amorphous Bi<sub>2</sub>O<sub>3</sub>-doped ZnO (13 mol% Bi<sub>2</sub>O<sub>3</sub>) by ML-r²SCAN with HSE06's shift (remark: a learned potential made the glass; this method failed a lab check) → predicted optical gap E<sub>opt</sub> from Tauc extrapolation 2.67 eV
a-Te<sub>48</sub>Ge<sub>44</sub>Se<sub>8</sub> by ML-r²SCAN with HSE06's shift (remark: a learned potential made the glass; this method failed a lab check) → predicted optical gap E<sub>opt</sub> from Tauc extrapolation 0.41 eV
a-As<sub>36</sub>Ge<sub>33</sub>Se<sub>31</sub> by ML-r²SCAN with HSE06's shift (remark: a learned potential made the glass; this method failed a lab check) → predicted optical gap E<sub>opt</sub> from Tauc extrapolation 0.84 eV
amorphous Ga<sub>2</sub>O<sub>3</sub>/ZrO<sub>2</sub>-doped HfO<sub>2</sub> (8.1 mol% Ga<sub>2</sub>O<sub>3</sub> and 3.2 mol% ZrO<sub>2</sub>) by ML-r²SCAN with HSE06's shift (remark: a learned potential made the glass; this method failed a lab check) → predicted optical gap E<sub>opt</sub> from Tauc extrapolation 5.34 eV
a-Si<sub>0.73</sub>P<sub>0.27</sub>O<sub>x</sub>N<sub>y</sub> (N/(N+O) = 0.17) by ML-r²SCAN with HSE06's shift (remark: a learned potential made the glass; this method failed a lab check) → predicted optical gap E<sub>opt</sub> from Tauc extrapolation 6.14 eV
amorphous Ti73B20La7 oxide by ML-r²SCAN with HSE06's shift (remark: a learned potential made the glass; this method failed a lab check) → predicted optical gap E<sub>opt</sub> from Tauc extrapolation 4.10 eV
amorphous Ge18Sb31S40Se11 by ML-r²SCAN with HSE06's shift (remark: a learned potential made the glass; this method failed a lab check) → predicted optical gap E<sub>opt</sub> from Tauc extrapolation 1.06 eV
amorphous Y71Zr12Si12Ge5 oxide by ML-r²SCAN with HSE06's shift (remark: a learned potential made the glass; this method failed a lab check) → predicted optical gap E<sub>opt</sub> from Tauc extrapolation 5.41 eV